Estimates for ideal, clean interfaces

When rutile-type RuO2 (100) grown on orthorhombic BaAg2 (112) is calculated with surrogate r2SCAN+rVV10, the ideal work of separation (W_sep) is 2.37 J/m².
We ran surrogate r2SCAN+rVV10 on Pm-3m PrCd(111) on P63/mmc Ti2GaC(0001) and found that its ideal work of separation (W_sep) is 2.75 J/m².
We ran surrogate r2SCAN+rVV10 on CsCl-type VTc (111) grown on cubic TaIr3 (111) and found that its ideal work of separation (W_sep) is 4.77 J/m².
We ran surrogate r2SCAN+rVV10 on hexagonal ScB2 (0001) grown on tetragonal CaMoO4 (101) (remark: this method failed a lab check: work of separation) and found that its ideal work of separation (W_sep) is 2.76 J/m².